Estimates, from a fitted model

# ML-estimated static permittivity; ML-estimated formation enthalpy per atom [eV/atom]; ML-estimated band gap [eV]; ML-estimated Debye temperature [K]; ML-estimated polycrystalline bulk modulus [GPa]
Bi0.84Al0.16VO4, 31 -2.08 2.60 332 75
CsBiAs2O7, 15 -1.56 3.39 269 43.6
BO (boron monoxide), 3.8 -2.08 5.20 617 43.1
Ba4SrNb4O15, 53 -3.20 3.89 392 115
Zn0.47Hg0.53Se, 15 -0.51 0.76 186 56
RbTaCrO6, 14 -2.35 2.25 275 40.1
Mg2GeS4 (Pnma), 9 -1.19 3.17 373 55
CaBiO2F, 16 -2.55 3.52 272 56
Li2.7Na0.3TaB0.076O4.115, 16 -2.72 4.83 475 92
Na16Nb2N8O, 11 -0.59 2.12 413 52
TaErZrO6, 24 -3.61 4.49 460 168
ErMnS3 (P63cm), 16 -1.64 1.38 291 68
Be0.22Mg0.78O, 10 -3.11 7.85 930 165
Ca5P2Sb2O15, 12 -2.86 5.19 506 107
CNbO4, 14 -2.18 3.53 487 75
Ag2W2S7, 15 -0.45 1.37 192 37.8
Ag2CoAs2O7, 9 -1.18 2.49 293 82
Sr2Ti0.8Zr0.2MoO6, 33 -3.04 0.66 522 167
Zn0.43Be0.57O, 8 -2.56 5.72 696 175
LuBr3 (lutetium tribromide), 6.7 -2.12 5.25 136 17.7
CsK3Mn3NbF15, 7.6 -3.13 4.14 298 40.5
La4PrSc3O12, 29 -3.87 5.60 483 159
Ba5P2As2O15, 11 -2.87 5.32 331 66
PbTi0.48Sn0.52O3, 800 -2.04 3.20 312 114
Rb6Cr7Re5O39, 9 -1.82 1.74 221 23.5
Na5Ti2F13, 6.1 -3.34 5.44 375 34.8
Pb2W0.9Te0.1O5 (C2/m), 27 -1.68 3.72 185 37.6
CrP2Se6, 11 -0.30 0.98 179 24.7
Cs3AlAs3NO9 (P213), 7.1 -1.86 4.31 247 32.6
La3SnBi5O14, 41 -2.19 3.16 289 80
KNaP2O6, 5.8 -2.55 7.21 399 34.3
Bi0.6Nd0.4PO4, 18 -2.54 4.26 380 86